Output of a DFT surrogate for real and hypothetical materials.

Task: estimate the ML-r2SCAN result for Co3PdSb12 (R-3, rhombohedral).
Answer: bulk modulus K 89 GPa

Task: estimate the ML-r2SCAN+rVV10 result for Fm-3m NiSi2(111) on top of P63mc CdSe(10-10) (remark: this method failed a lab check).
Answer: interfacial work of separation 0.7 J m⁻²

Q: What does ML-r2SCAN with HSE06's shift give for melt-quenched amorphous Nb–Ge–Se (23 at.% Nb, 33 at.% Ge and 44 at.% Se) (remark: a learned potential made the glass; this method failed a lab check)?
A: The predicted E_Tauc is 1.4 eV.

Task: estimate the ML-r2SCAN+rVV10 result for La16P2O16Te3Se2 (C2/m, monoclinic).
Answer: G 36 GPa

Q: What does ML-r2SCAN give for Ra2CaTeS6 (Fm-3m)?
A: The hole effective mass mh* is 1.1 m₀.

Task: estimate the ML-r2SCAN+rVV10 with HSE06 band edges result for a H interstitial defect in barium hexafluoroantimonate (P-1, triclinic) (optimal growth conditions for forming the defect) (remark: further charges may be stable).
Answer: formation energy (EF = Eg/2) -0.1 eV

Q: What does ML-r2SCAN+rVV10 give for melt-quenched amorphous Sb–N–Se (4 at.% Sb, 13 at.% N and 83 at.% Se) (remark: a learned potential made the glass)?
A: The ρ is 4.2 g/cc.

Task: estimate the ML-r2SCAN result for PbGaO(RuO3) (Pnma, orthorhombic).
Answer: total (electronic + ionic) dielectric constant 23

Task: estimate the ML-r2SCAN result for YSc3InN5 (P-1, triclinic).
Answer: predicted electronic band gap 1.1 eV

Q: What does ML-r2SCAN+rVV10 on a learned potential's paths give for S vacancy (V_S) diffusion in Zn2SnS4 (I-4, tetragonal) (path: the easiest)?
A: The diffusion energy barrier is 1.1 eV.

Task: estimate the ML-r2SCAN+rVV10 with HSE06 band edges result for I4/mmm Ba2SnO4(001)/Pca21 ZrO2(110).
Answer: valence band step from ZrO2 to Ba2SnO4 0.1 eV

Task: estimate the ML-r2SCAN and r2SCAN+rVV10 result for Cd2ZnSe3 (Cc, monoclinic).
Answer: total (electronic + ionic) dielectric constant 10

Task: estimate the ML-r2SCAN with hybrid band edges result for an amorphous Hf0.8Mg0.2O1.8 gate dielectric on Si (remark: a learned potential made the glass; this method failed a lab check).
Answer: conduction band offset (CBO, Hf0.8Mg0.2O1.8 relative to Si) 1.6 eV

Q: What does ML-r2SCAN give for Zr3P2S2 (Cmmm)?
A: The G is 61 GPa.

Q: What does ML-r2SCAN+rVV10 give for monolayer Bi2Se3 on ZrN(100)?
A: The work per unit area to rigidly separate the interface is 1.7 J m⁻².

Q: What does ML-r2SCAN give for amorphous Co68Fe11B11P10 (remark: a learned potential made the glass)?
A: The ρ is 8.1 g/cc.

Q: What does ML-r2SCAN give for the Ta(Zr) alloy at 750 K?
A: The ΔG_seg at grain boundaries is -0.5 eV.

Q: What does ML-r2SCAN give for SnTaNi2Ge2 (P-6m2, hexagonal)?
A: The enthalpy of formation is -0.2 eV atom⁻¹.

Task: estimate the ML-HSE06+SOC result for In0.875Ga0.125P/Al0.5625Ga0.4375As0.9375P0.0625, strained to Ge (110) (remark: this method failed a lab check).
Answer: conduction band step from In0.875Ga0.125P to Al0.5625Ga0.4375As0.9375P0.0625 0.4 eV

Q: What does ML-r2SCAN+rVV10 with HSE06 band edges give for the PtTe2/monolayer WSSe (Se side down) junction (remark: this method failed a lab check)?
A: The Schottky barrier Φn is 1.0 eV.

Q: What does ML-r2SCAN give for AgIn8GaAl6O24 (P3m1, trigonal)?
A: The G is 84 GPa.

Task: estimate the ML-r2SCAN+rVV10 with HSE06 band edges result for monolayer MoTe2 on AuIn2(111) (remark: this method failed a lab check).
Answer: Schottky barrier Φn 0.5 eV

Task: estimate the ML-r2SCAN result for Sc2Cu4Ni2Ag3Pt4 (P4/mmm).
Answer: bulk modulus K 159 GPa

Task: estimate the ML-r2SCAN result for Cr(Te2O5)(TeO4) (Cc, monoclinic).
Answer: electron band mass 11 m₀

Q: What does ML-r2SCAN give for the (100) facet of SrIrO4 (C2/c, monoclinic)?
A: The surface formation energy is 0.6 J m⁻².

Task: estimate the ML-r2SCAN result for a dilute Bi solute in Ga (Fm-3m).
Answer: heat of solution ΔH_sol from the pure element 1.2 eV

Task: estimate the ML-r2SCAN with HSE06's shift result for melt-quenched amorphous tellurium zirconium silicon oxide (Zr/(Te+Zr+Si) = 0.18, Si/(Te+Zr+Si) = 0.12) (remark: a learned potential made the glass; this method failed a lab check).
Answer: predicted E_Tauc 3.7 eV

Task: estimate the ML-r2SCAN result for TaLa/amorphous Al2O3 (remark: a learned potential made the glass).
Answer: unrelaxed Wad 2.7 J m⁻²

Q: What does ML-r2SCAN+rVV10 give for double-layer Zn(OH)2 (remark: this method failed a lab check)?
A: The work of adhesion is 0.53 J m⁻².

Task: estimate the ML-r2SCAN result for ZrHfPd2 (P4/mmm, tetragonal).
Answer: bulk modulus K 153 GPa

Task: estimate the ML-r2SCAN+rVV10 result for P4/nmm LaSF(001) on top of Fd-3m MgSc2S4(110) (remark: this method failed a lab check).
Answer: interfacial work of separation 0.6 J m⁻²

Task: estimate the ML-r2SCAN+rVV10 with HSE06 band edges result for F-43m NbFeSb(110)/P-3m1 HfSe2(0001).
Answer: valence band step from HfSe2 to NbFeSb 0.3 eV